Estimated by a model fitted to DFT

## hexagonal close-packed Os(10-11) on top of monoclinic MgGeO3(110)
estimated r2SCAN+rVV10 results
remark: this method failed a lab check: work of separation
work of separation: 1.39 J m⁻²

## bct In(101) on top of cubic HfW2(100)
estimated r2SCAN+rVV10 results
work of separation: 3.5 J m⁻²

## Ce(111)–BN(110) (zinc blende type) interface
estimated r2SCAN+rVV10 results
remark: this method failed its lab check
work of separation: 1.96 J m⁻²

## cubic LaRh2(100) on top of cubic Cu3NbSe4(110)
estimated r2SCAN+rVV10 results
remark: this method failed a lab check: work of separation
work of separation: 2.04 J m⁻²